Rough figures, taken from calculations and perturbed at random

Crystal; Symmetry; System; Method; Remark; Result
polar orthorhombic HfO2; Pca21; La on Hf's site next to Sr on Hf's site; approximate HSE06; the host may rearrange around La_Hf–Sr_Hf(0); charge-neutral pair binding energy 0.56 eV
wurtzite GaN; -; Fe substituting for Ga immediately neighbouring the N interstitial; approximate HSE06; -; stabilization energy of the pair in Fe_Ga(0) + N_i(+1) → Fe_Ga–N_i(+1) 0.68 eV